## tetragonal CoCrPuO6 in P4_2nm
ML-r2SCAN+U results
remark: without LO-TO splitting
top zone-centre optical mode: 734 1/cm

## triclinic Zr3NpAs8Se24 in P1
ML-r²SCAN results
remark: without LO-TO splitting
top zone-centre optical mode: 291 1/cm

## monoclinic Ti2Mn3VFe3Cl18 in P2_1/c
ML-r2SCAN+U+rVV10 results
remark: without LO-TO splitting
top zone-centre optical mode: 344 1/cm

## monoclinic LiNaZrO3 in C2/m
ML-HSE06 results
remark: without LO-TO splitting
top zone-centre optical mode: 688 1/cm

## monoclinic Sm2NiPtO6 in P2_1/c
ML-r2SCAN+U results
remark: without LO-TO splitting
top zone-centre optical mode: 640 1/cm

## rhombohedral La7ZnSbSeO16 in R-3
ML-r2SCAN+rVV10 results
remark: without LO-TO splitting
top zone-centre optical mode: 657 1/cm

## Ba3Hg2Se5 in C2
ML-r²SCAN results
remark: without LO-TO splitting
top zone-centre optical mode: 206 1/cm

## trigonal SrCu2S2 in P-3m1
ML-r2SCANh results
remark: without LO-TO splitting
top zone-centre optical mode: 285 1/cm

## tetragonal BaGeSb2 in I-42d
ML-r2SCAN+rVV10 results
remark: without LO-TO splitting
top zone-centre optical mode: 216 1/cm

## hexagonal TlNbS2 in P6_3/mmc
ML-r²SCAN results
remark: without LO-TO splitting
top zone-centre optical mode: 399 1/cm

## orthorhombic Ba2MgAs2 in Ibam
ML-r2SCAN+rVV10 results
remark: without LO-TO splitting
top zone-centre optical mode: 287 1/cm

## rhombohedral Ca3Y(RhO3)3 in R-3
ML-r²SCAN results
remark: without LO-TO splitting
top zone-centre optical mode: 632 1/cm

## BaCu2O3 in Cmmm
ML-r²SCAN results
remark: without LO-TO splitting
top zone-centre optical mode: 580 1/cm

## triclinic Ca6TiSiO7F12 in P-1
ML-r2SCAN+rVV10 results
remark: without LO-TO splitting
top zone-centre optical mode: 1210 1/cm

## orthorhombic Si2BAs in C222
ML-r²SCAN results
remark: without LO-TO splitting
top zone-centre optical mode: 749 1/cm

## triclinic K4GeIrF12 in P-1
ML-r²SCAN results
remark: without LO-TO splitting
top zone-centre optical mode: 665 1/cm

## SrGa2O(BO3)2 in R32
ML-r2SCAN+U results
remark: without LO-TO splitting
top zone-centre optical mode: 1301 1/cm

## tetragonal Sc3In2Si2Ni4 in P-4
ML-r²SCAN results
remark: without LO-TO splitting
top zone-centre optical mode: 360 1/cm

## Sr2ScAlO5 in Ima2
ML-r²SCAN results
remark: without LO-TO splitting
top zone-centre optical mode: 837 1/cm

## KTlReF6 in P-31c
ML-r²SCAN results
remark: without LO-TO splitting
top zone-centre optical mode: 584 1/cm

## orthorhombic Rb6Fe2SI4Br4 in Ima2
ML-r2SCAN+rVV10 results
remark: without LO-TO splitting
top zone-centre optical mode: 290 1/cm

## monoclinic LiMg3TlO5 in P2_1/c
ML-r²SCAN results
remark: without LO-TO splitting
top zone-centre optical mode: 610 1/cm

## triclinic BaBi7Ti6O24 in P1
ML-r2SCAN+U results
remark: without LO-TO splitting
top zone-centre optical mode: 794 1/cm

## monoclinic Sr2ScF7 in P2_1/c
ML-r²SCAN results
remark: without LO-TO splitting
top zone-centre optical mode: 504 1/cm